Surrogate-model predictions

crystal; theory; remark; work of separation [J/m²]
Fm-3m Pd(100) on Pm-3m ZrRh3(110); estimated r²SCAN+rVV10; -; 4.44
δ-MoN-structured MoN (101̄1)/Os (0001) interface; estimated r²SCAN+rVV10; this method has passed no lab check, and failed one on pairs that react; 4.61
P21/m Bi2In4S9(100) on Immm LiC(011); estimated r²SCAN+rVV10; -; 0.31
fcc Pd (100) covered by hexagonal TaSi₂ (101̄0); estimated r²SCAN+rVV10; -; 4.42
Fm-3m TiN(100) on Pnma ThSe2(100); estimated r²SCAN+rVV10; this method failed a lab check: work of separation; 0.75
cubic YPd₃ (111) covered by rhombohedral Bi (011̄2); estimated r²SCAN+rVV10; -; 1.88
tetragonal TaP (001) covered by cubic TiW (110) [bcc (110)]; estimated r²SCAN+rVV10; -; 4.83
hexagonal YCuO₂ (112̄2) covered by tetragonal InGaAs₂ (001) [zincblende (100)]; estimated r²SCAN+rVV10; -; 1.06
trigonal CaZn₂P₂ (101̄1) covered by tetragonal InGaP₂ (100) [zincblende (110)]; estimated r²SCAN+rVV10; -; 0.55
orthorhombic K₂PtS₂ (011) covered by tetragonal Sn (100); estimated r²SCAN+rVV10; this method failed a lab check: work of separation; 0.39
monoclinic Ni₃Sn₄ (001) covered by rutile IrO₂ (110); estimated r²SCAN+rVV10; -; 2.36
tetragonal Ga₂AsP (112) [zincblende (110)] covered by hexagonal WC (112̄0); estimated r²SCAN+rVV10; this method failed a lab check: work of separation; 2.2
emplectite BiCuS₂ (001) covered by cubic YP (100); estimated r²SCAN+rVV10; this method failed a lab check: work of separation; 0.86
tetragonal Th₂N₂Te (101) covered by bcc Li (100); estimated r²SCAN+rVV10; this method failed a lab check: work of separation; 1.1
rhombohedral RbTmO₂ (101̄1) covered by orthorhombic Ir₂Si (001); estimated r²SCAN+rVV10; this method failed a lab check: work of separation; 0.93
Pmmn RuB2(001) on Im-3m V(110); estimated r²SCAN+rVV10; -; 4.94